Machine-learned estimates follow: all values approximate what the named method would give, and none is a calculation or measurement. Some random noise has been added.

According to surrogate r²SCAN+rVV10, the relaxed separation work (lower of the values for leaving the impurity on the film or on the substrate) for Bi(0001) in contact with rutile-structured SiO2(110) across an interface containing 13.5 atoms/nm² of Ti (remark: this method failed a lab check: a work of adhesion's change between two substrates) equals about 1.2 J/m^2.
Turning to AgMg(110) deposited over 0.67 ML of H on LaScO3(100) (remark: this method failed a lab check: a work of adhesion's change between two substrates), the surrogate r²SCAN+rVV10 work of separation amounts to about 1.2 J/m^2.
For the relaxed adhesion energy (work per area to split the interface, minimized over which surface keeps the impurity) for a film of CuAu(101) on Ru-terminated RuSi(111) with 9.8 atoms/nm² of Zr at the interface (remark: not checked against measurements), the surrogate r²SCAN value is about 2.9 J/m^2.
The surrogate r²SCAN+rVV10 value of the relaxed work of separation for an interface holding 5.3 atoms of N per square nanometre between Zn(0001) and Al-terminated Ti2AlC(0001) (remark: this method has passed no lab check, and failed one on pairs that react) is 1.0 J/m^2.
As for Al(001) bonded to VN(001) with O at an areal density of 9.3 nm^-2 in between (remark: not checked against measurements), the interfacial work of separation (both surfaces relaxed, impurity retained by the one that binds it more strongly) with surrogate r²SCAN comes out at 0.5 J/m^2.
According to surrogate r²SCAN+rVV10, the work of separation (relaxed separated slabs minus the joined interface, per unit area, with the impurity on its preferred side) for In(101) on TeO2(101) with H at an areal density of 13.9 nm^-2 between them (remark: this method failed a lab check: a work of adhesion's change between two substrates) equals 0.44 J/m^2.
